| Formula | Symmetry | Method | Elastic constant C<sub>44</sub> [GPa] |
|---|---|---|---|
| hexagonal Mg<sub>6</sub>AuIn<sub>2</sub> | P-62m | ML-r2SCAN | 25.8 |
| cubic Ba<sub>4</sub>Bi<sub>3</sub>AuO<sub>12</sub> | Im-3m | ML-r2SCAN | 53.3 |
| triclinic Zr<sub>2</sub>Ru<sub>3</sub>Fe<sub>2</sub> | P1 | ML-r2SCAN | 67.2 |
| monoclinic CaGe<sub>3</sub>Se<sub>4</sub> | Pm | ML-r2SCAN | 19.4 |
| ScMgRhPt | P4mm | ML-r2SCAN | 71.8 |
| tetragonal Mg<sub>2</sub>Cd<sub>7</sub>Te<sub>9</sub> | P-4m2 | ML-r²SCAN+rVV10 | 18.3 |
| tetragonal Ca<sub>3</sub>Ta<sub>8</sub>Ga<sub>18</sub>Ru<sub>10</sub>Au<sub>3</sub> | P4/mmm | ML-r2SCAN | 51.1 |
| monoclinic Ca<sub>3</sub>Au<sub>4</sub>Ir<sub>2</sub> | C2/m | ML-r2SCAN | 30.0 |
| tetragonal Ti<sub>2</sub>FeCo<sub>9</sub> | P4/mmm | ML-r2SCAN | 136.9 |
| Sr2Ti3Al2Ga15Ir8 | Pca21 | ML-r2SCAN | 58.9 |
| triclinic Ag<sub>3</sub>Mg<sub>4</sub>Re<sub>6</sub>O<sub>24</sub> | P-1 | ML-r2SCAN | 28.9 |
| monoclinic MgCrIrS<sub>4</sub> | P2/m | ML-r2SCAN | 50.3 |
| rhombohedral KMn<sub>4</sub>In<sub>3</sub>F<sub>24</sub> | R-3 | ML-r2SCAN | 29.5 |
| rhombohedral U<sub>3</sub>Ti<sub>3</sub>GaNi<sub>13</sub>B<sub>10</sub> | R3m | ML-r2SCAN | 99.4 |
| triclinic La<sub>4</sub>Al<sub>3</sub>RhO<sub>12</sub> | P-1 | ML-r²SCAN+U | 104.8 |
| monoclinic Ca<sub>3</sub>RhGe<sub>3</sub> | C2/m | ML-r2SCAN | 44.2 |